formula	theory	energy per unit interface area [J m⁻²]
LaOs₂–indium phosphide (110) interface	ML-r2SCAN meta-GGA	-1.31
YCu2 on ZnSe(001)	ML-r2SCAN meta-GGA	-1.15
Ni on GaP(110)	ML-r2SCAN meta-GGA	0.20
tantalum carbide–AlGaAs₂(001) interface	ML-r2SCAN meta-GGA	1.29
zirconium nitride–silicon(001) interface	ML-r2SCAN meta-GGA	1.67
Pd₃B–InAlAs₂(110) interface	ML-r2SCAN meta-GGA	0.27
IrGe on ZnO(10-10)	ML-r2SCAN meta-GGA	1.30
PdSn₃–AlGaN₂(0001) interface	ML-r2SCAN meta-GGA	1.28
chromium–gallium phosphide (001) interface	ML-r2SCAN meta-GGA	1.23
TiAl₂–InGaAs₂(110) interface	ML-r2SCAN meta-GGA	0.94
lanthanum hexaboride–zinc sulfide (001) interface	ML-r2SCAN meta-GGA	0.52
ZrAs on CdZnTe2(001)	ML-r2SCAN meta-GGA	0.52